# Neural-network predictions for real and hypothetical materials (not calculations)

[ML-r2SCAN+U] TiMnCdGeO6 (space group Imm2, no. 44), 300 K: κ_lat without phonon-isotope scattering = 4.6 W/mK
[ML-r2SCAN] NaZnHP2O7 (space group P-1, no. 2) (remark: without LO-TO splitting): highest Γ-point phonon frequency = 2438 cm-1
[ML-r2SCAN+rVV10 with HSE06 band edges] ZrC (100)/1L-MoSe2 (remark: this method failed a lab check): n-SBH = 0.34 eV
[ML-r2SCAN] Hf5TaRh6 (space group Immm, no. 71): Drude plasma energy ħΩ_p = 3.94 eV
[ML-r2SCAN+rVV10 with HSE06 band edges] Fm-3m Mg2Sn (111)/C2/m Ga2O3 (100) heterostructure, lattice match 2: band offset VBM(Mg2Sn) − VBM(Ga2O3) = 4.37 eV
[ML-r2SCAN] Sn2O(AsO4)2 (space group Pnma): shear modulus = 35.3 GPa
[ML-r2SCAN+U] Rb2V3O8 (space group P4bm, no. 100): hole effective mass = 7.2 m0
[ML-r2SCAN] crystalline PdC/a-ZrO2 (remark: a learned potential made the glass): unrelaxed work of separation = 1.76 J m⁻²
[ML-r2SCAN+rVV10 with HSE06 band edges] ZnTiSb2 (space group I-42d), Sb on Zn's site (remark: further charges may be stable): (0/−) defect level above the top of the valence band = 0.80 eV
[ML-PBEsol] Te2HfGa (space group P63/mmc), (10-13) surface: work function φ = 4.18 eV
[ML-r2SCAN] Sc2Ta3Ge4 (space group Pnma, no. 62): predicted bandgap = 0.00 eV
[ML-r2SCAN with HSE06 band edges] Y3ONS2 (space group C2/m, no. 12), S-on-N antisite, growth conditions most conducive to defect formation (remark: further charges may be stable): formation energy with the Fermi level at midgap = 0.10 eV